* SrGa2Rh3 (space group P6/mmm), (10-11) surface: ML-r²SCAN work function φ 3.91 eV